orthorhombic BaB2Se6 (001) grown on orthorhombic NaMgF3 (001) by ML-r²SCAN+rVV10 => dipole-induced potential shift at the interface 0.20 eV
InScCs2Te2S2 (space group R3m) by ML-r2SCAN => atomic volume 34.8 Å3/atom
C9H10AgNO3 (space group P21), Ni on Ag's site, in the growth that favours it most by ML-r²SCAN with HSE06 band edges (remark: further charges may be stable) => energy of formation for net charge 0 with the electron chemical potential at the VBM 1.58 eV
SbPSe2O (space group Pnma) by ML-DD-r²SCANH with spin-orbit coupling => difference between the lowest direct and fundamental band gaps (E_dir − Eg) in DD-r2SCANH 0.042 eV
Sn4Ca8Sb6Te21 (space group P31m) by ML-r²SCAN+rVV10 => hole effective mass along c 1.13 m_e
Au14Ga10Y9 (space group P4/mmm) by ML-r2SCAN => ε2 at 3 eV excluding the intraband (Drude) term 11.3
PtZnBa3O6 (space group R-3c), N substituting for O (N_O), growth conditions most conducive to defect formation by ML-r²SCAN with HSE06 band edges (remark: further charges may be stable) => energy of formation for net charge 0 with the electron chemical potential at the VBM 3.54 eV
CrNaP2S7 (space group C2) by ML-r²SCAN + SOC => energy separation of the spin-split valence bands 1.07 meV
SnZrNiO6 (space group P42nm) by ML-r²SCAN+U shifted to the HSE06 gap => direct absorption coefficient at 589 nm 0.6 per μm
KGdSe2 (space group Fd-3m) by ML-r2SCAN => maximum local magnetic moment 7.1 Bohr magnetons
Y8NO3S3 (space group R-3m) by ML-r2SCAN => absorption cross section per particle volume (C_abs/V) for a small sphere immersed in water, 700 to 1350 nm 6.85 μm²/μm³
Zn4OSe3 (space group Pmn21) by ML-r²SCAN + SOC => conduction band spin-splitting energy 0.0 meV
LaIGe (space group Cmcm) by ML-r2SCAN => smallest principal plasma frequency 0.22 eV
Ni3SiSe5 (space group P63mc) by ML-r²SCAN+rVV10 => maximum local magnetic moment 1.12 Bohr magnetons
InBi2ScO6 (space group P21/c) by ML-r2SCAN => Debye temperature ΘD based on the mean phonon frequency ⟨ω⟩ 539 K
MnW3Se2S6 (space group P1) by ML-r²SCAN+rVV10 => energy separation ΔE to the next valence band 0.327 eV
PbCs2F4 (space group I4/mmm) by ML-HSE06 => estimated direct band gap with SOC 3.72 eV
ZnZr5La6 (space group Immm) by ML-r2SCAN => ε2 at 0.75 eV excluding the intraband (Drude) term 75
BaRaZr7O16 (space group Cc) by ML-HSE06 => estimated band-gap energy (incl. SOC) 5.43 eV
W3Nd2O12 (space group Pbcn) by ML-r2SCAN => atomic volume 22.7 Å3/atom
GaIn4ZnZr2 (space group P-42m) by ML-r2SCAN => single-crystal elastic constant C12 61 GPa
In4Pt2Ru (space group R-3m) by ML-r2SCAN => single-crystal elastic constant C13 95 GPa
KTa3O8 (space group Cmcm) by ML-r²SCAN shifted to the HSE06 gap => photon energy at which the direct absorption coefficient reaches 1 μm⁻¹ 5.16 eV
FeSeO3F (space group P21/c), evaluated at temperature T = 300 K by ML-r²SCAN+U => lattice thermal conductivity (kL) 4.7 W/m·K